Task: estimate the ML-r2SCAN meta-GGA result for Cs2S2O7 in C2/c.
Answer: hole mass 31 m_e

Q: What does ML-r2SCAN+rVV10 give for Al₄AuCu₃Te₈ in No. 1?
A: The hole mass is 0.6 m_e.

Task: estimate the ML-r2SCAN+rVV10 result for N₁₈H₁₀F₈ in No. 2.
Answer: hole mass 10 m_e

Q: What does ML-r2SCAN meta-GGA give for HfZn(CN)3 in P21/c?
A: The hole mass is 1.5 m_e.

Task: estimate the ML-r2SCAN meta-GGA result for Te₂S₃O₃ in No. 73.
Answer: hole mass 0.9 m_e

Q: What does ML-r2SCAN meta-GGA give for NaBe3Al2H13 in Cc?
A: The hole mass is 2.7 m_e.

Task: estimate the ML-r2SCAN+rVV10 result for PaLi₂Cs₂S₄ in No. 12.
Answer: hole mass 31 m_e

Task: estimate the ML-r2SCAN+rVV10 result for UCs₆Te₆ in No. 148.
Answer: hole mass 3 m_e

Q: What does ML-r2SCAN+rVV10 give for CsCl-type TlCl?
A: The hole mass is 0.6 m_e.

Q: What does ML-r2SCAN+rVV10 give for InYAg₂Te₄ in No. 82?
A: The hole mass is 0.9 m_e.

Task: estimate the ML-r2SCAN+rVV10 result for CaSb₆S₈I₄ in No. 2.
Answer: hole mass 1.6 m_e

Task: estimate the ML-r2SCAN meta-GGA result for US₂Cl₂ in No. 11.
Answer: hole mass 9 m_e

Task: estimate the ML-r2SCAN meta-GGA result for ULi₁₂N₆ in No. 148.
Answer: hole mass 2.6 m_e

Task: estimate the ML-r2SCAN+U result for VTi₂MgO₆ in No. 1.
Answer: hole mass 12 m_e

Task: estimate the ML-r2SCAN+U result for MnCuNa₂O₄ in No. 10.
Answer: hole mass 2.9 m_e

Q: What does ML-r2SCAN+rVV10 give for Mg₁₀ZnO₁₁HF in No. 166?
A: The hole mass is 4 m_e.

Task: estimate the ML-r2SCAN+rVV10 result for HfOF₂ in No. 29.
Answer: hole mass 2.9 m_e

Q: What does ML-r2SCAN meta-GGA give for HfInO₃F in No. 11?
A: The hole mass is 4 m_e.

Q: What does ML-r2SCAN+U give for huntite-type YCr₃B₄O₁₂?
A: The hole mass is 5 m_e.

Q: What does ML-HSE06 with spin-orbit coupling where it matters, averaged at 300 K, over all directions give for Sn₂SrAg₂Cl₈ in No. 5?
A: The mean hole mass in HSE06 is 1.6 mₑ.

Q: What does ML-r2SCAN+rVV10 give for BiAcTeS₂ in No. 129?
A: The hole mass is 0.31 m_e.

Q: What does ML-r2SCAN meta-GGA give for Sr₃RbHF₁₄ in No. 148?
A: The hole mass is 16 m_e.

Task: estimate the ML-r2SCAN+rVV10 result for Na2SiHgAs2S9 in P-1.
Answer: hole mass 2.3 m_e

Q: What does ML-r2SCAN+rVV10 give for SrCaMgAs2 in Cmc21?
A: The hole mass is 0.6 m_e.

Task: estimate the ML-r2SCAN meta-GGA result for RbCsTeF₆ in No. 143.
Answer: hole mass 12 m_e

Task: estimate the ML-r2SCAN+U result for BaTi₃Ga₄O₁₂ in No. 5.
Answer: hole mass 11 m_e

Q: What does ML-r2SCAN meta-GGA give for Ta₃BiK₄O₁₂ in No. 43?
A: The hole mass is 4 m_e.

Task: estimate the ML-r2SCAN+U result for Mn₉Co₄O₂₆ in No. 158.
Answer: hole mass 12 m_e

Q: What does ML-r2SCAN meta-GGA give for NiLiF₆ in No. 163?
A: The hole mass is 10 m_e.

Task: estimate the ML-r2SCAN meta-GGA result for Lu₆Ba₄O₁₃ in No. 45.
Answer: hole mass 1.4 m_e

Task: estimate the ML-r2SCAN+U result for VWO₃ in No. 1.
Answer: hole mass 6 m_e

Q: What does ML-r2SCAN+rVV10 give for GaScTe₃ in No. 36?
A: The hole mass is 0.5 m_e.